Output of a DFT surrogate for possibly hypothetical materials:

crystal	method	interface energy per unit area [J/m^2]
ErAu2 on BeTe(110)	ML-r²SCAN	0.13